{"compound": "Ca2O5W(001)", "space_group": "Pnma, No. 62", "system": "from the bulk band edges", "method": "ML-HSE06", "VBM depth below vacuum [eV]": 5.64}
{"compound": "CuO3V(01-12)", "space_group": "R3c, No. 161", "system": "from the bulk band edges", "method": "ML-r²SCAN", "VBM depth below vacuum [eV]": 5.61}
{"compound": "B2GeS4(111)", "space_group": "Fm-3m, No. 225", "system": "from the bulk band edges", "method": "ML-HSE06", "VBM depth below vacuum [eV]": 5.86}
{"compound": "MgO8Ru2Sr(10-10)", "space_group": "P-3m1, No. 164", "system": "from the bulk band edges", "method": "ML-r²SCAN", "VBM depth below vacuum [eV]": 6.51}
{"compound": "C4H6ClCuB10(021)", "space_group": "P2/c, No. 13", "system": "from the bulk band edges", "method": "ML-HSE06", "VBM depth below vacuum [eV]": 6.12}
{"compound": "B2CuMo4O16(100)", "space_group": "P-1, No. 2", "system": "from the bulk band edges", "method": "ML-r²SCAN", "VBM depth below vacuum [eV]": 8.15}
{"compound": "AgClKRbSe(101)", "space_group": "P4/nmm, No. 129", "system": "from the bulk band edges", "method": "ML-r2SCAN+rVV10", "VBM depth below vacuum [eV]": 3.52}
{"compound": "CoO6RuTi(10-12)", "space_group": "P-31c, No. 163", "system": "from the bulk band edges", "method": "ML-HSE06", "VBM depth below vacuum [eV]": 7.71}
{"compound": "AsFO2(001)", "space_group": "Cc, No. 9", "system": "from the bulk band edges", "method": "ML-HSE06", "VBM depth below vacuum [eV]": 11.08}
{"compound": "N2O2SnY2(10-10)", "space_group": "P63/mmc, No. 194", "system": "from the bulk band edges", "method": "ML-HSE06", "VBM depth below vacuum [eV]": 5.42}
{"compound": "Cl2Mn2O(001)", "space_group": "I41/amd, No. 141", "system": "from the bulk band edges", "method": "ML-r²SCAN", "VBM depth below vacuum [eV]": 6.00}
{"compound": "Ba2CuO8P2(001)", "space_group": "P-1, No. 2", "system": "from the bulk band edges", "method": "ML-HSE06", "VBM depth below vacuum [eV]": 6.80}